Estimated by a model fitted to DFT

formula & theory & remark & work of separation [J/m^2] \\
\hline
V$_3$B$_2$(201)/ScF$_3$(110) interface & estimated r²SCAN+rVV10 & this method failed a lab check: work of separation & 1.43 \\
Pnnm CaBr2(100) on Pnma SrZnO2(101) & estimated r²SCAN+rVV10 & - & 0.33 \\
Im-3m Mo(110) on Fm-3m Ir(111) & estimated r²SCAN+rVV10 & - & 6.13 \\
Cu$_2$HgSiSe$_4$(110)/YVO$_4$(110) interface & estimated r²SCAN+rVV10 & - & 0.48 \\
Pm-3m CuAu3(110) on P-3m1 Ba3MgNb2O9(11-20) & estimated r²SCAN+rVV10 & this method failed a lab check: work of separation & 1.21 \\
TiGa$_3$(001)/Nd(0001) interface & estimated r²SCAN+rVV10 & - & 2.67 \\
Ta$_2$AlC(0001)/hexagonal MoS$_2$(0001) interface & estimated r²SCAN+rVV10 & this method failed a lab check: work of separation & 2.35 \\
TaN(10$\bar{1}$1) (P$\bar{6}$2m)/K$_2$Se(110) interface & estimated r²SCAN+rVV10 & this method failed a lab check: work of separation & 1.14 \\